{"formula": "Sb(0001) on a SrF2(110) substrate", "xc": "ML-r2SCAN+rVV10", "remark": "this method failed a lab check", "ideal work of separation (W_sep) [J/m^2]": 0.23}
{"formula": "Zn(0001) on a Pt2Si(112) substrate", "xc": "ML-r2SCAN+rVV10", "remark": "this method failed a lab check", "ideal work of separation (W_sep) [J/m^2]": 2.08}